Estimated by a model fitted to DFT

When orthorhombic CaZrO3 (010) with a tetragonal NdSF (001) overlayer is calculated with ML-r2SCAN+rVV10, the separation work is 1.3 J m-2. We ran ML-r2SCAN+rVV10 on Im-3m Nb(111) on Pm-3m PrHg(111) and found that its separation work is 2.6 J m-2. When the Ce (001)/antifluorite-type Na2O (110) interface is calculated with ML-r2SCAN+rVV10 (remark: this method failed a lab check: a work of adhesion's change between two substrates), the ideal work of separation (W_sep) is 1.5 J m-2. We ran ML-r2SCAN+rVV10 on cubic Co (111) with a tetragonal SrGa4 (103) overlayer and found that its separation work is 2.7 J m-2. We ran ML-r2SCAN+rVV10 on P63/mmc Nb2GaC(0001) on P4/mmm CuAu(110) and found that its separation work is 4.4 J m-2. We ran ML-r2SCAN+rVV10 on Immm Nb3B4(101) on P63/mmc Re(10-10) and found that its separation work is 5.1 J m-2. We ran ML-r2SCAN+rVV10 on tetragonal Hf3Si2 (100) with an orthorhombic Cu2SnTe3 (010) overlayer and found that its separation work is 2 J m-2. We ran ML-r2SCAN+rVV10 on orthorhombic Nb3B4 (001) with a tetragonal TaO2 (100) overlayer and found that its separation work is 2.4 J m-2. We ran ML-r2SCAN+rVV10 on the RuAl (110)/scheelite-type HfGeO4 (112) interface (remark: this method failed a lab check: a work of adhesion's change between two substrates) and found that its ideal work of separation (W_sep) is 2.2 J m-2. When hexagonal VB2 (10-12) with an orthorhombic NiB (010) overlayer is calculated with ML-r2SCAN+rVV10, the separation work is 4.1 J m-2. When tetragonal CrO2 (110) with an orthorhombic FeAl3Si2 (100) overlayer is calculated with ML-r2SCAN+rVV10, the separation work is 2.3 J m-2. When cubic LiF (100) with a tetragonal BaO2 (001) overlayer is calculated with ML-r2SCAN+rVV10, the separation work is 0.4 J m-2. We ran ML-r2SCAN+rVV10 on rhombohedral Sb2Te3 (0001) with a cubic Cr3Si (100) overlayer (remark: this method failed a lab check: work of separation) and found that its separation work is 2 J m-2. We ran ML-r2SCAN+rVV10 on orthorhombic TaIrTe4 (001) with a W (100) [Im-3m] overlayer and found that its separation work is 1.9 J m-2. When Fm-3m Ir(100) on Fm-3m LiF(100) is calculated with ML-r2SCAN+rVV10 (remark: this method failed a lab check: work of separation), the separation work is 0.5 J m-2. We ran ML-r2SCAN+rVV10 on cubic RbGeI3 (110) with a cubic InAs (110) overlayer and found that its separation work is 0.2 J m-2. We ran ML-r2SCAN+rVV10 on orthorhombic PbCl2 (001) with an orthorhombic Ba2ZnBi2 (010) overlayer and found that its separation work is 0.5 J m-2. We ran ML-r2SCAN+rVV10 on P63/mmc Ti3Al(0001) on Pm-3m PaIr3(110) and found that its separation work is 5.4 J m-2. We ran ML-r2SCAN+rVV10 on orthorhombic MgTi2O5 (110) with a cubic Pt (111) overlayer (remark: this method failed a lab check: work of separation) and found that its separation work is 1.2 J m-2. We ran ML-r2SCAN+rVV10 on orthorhombic NiB (111) with a tetragonal CuAl2 (101) overlayer and found that its separation work is 2.8 J m-2. When cubic ThN (100) with an orthorhombic HfGe2 (021) overlayer is calculated with ML-r2SCAN+rVV10, the separation work is 2 J m-2. When cubic Ca2Ta2O7 (100) with a cubic C (110) overlayer is calculated with ML-r2SCAN+rVV10, the separation work is 1.1 J m-2. When the Os (0001)/rutile-type MgF2 (101) interface is calculated with ML-r2SCAN+rVV10 (remark: this method failed a lab check: a work of adhesion's change between two substrates), the ideal work of separation (W_sep) is 0.7 J m-2. We ran ML-r2SCAN+rVV10 on P21/m HfTe3(001) on Pm-3m Po(100) and found that its separation work is 0.5 J m-2.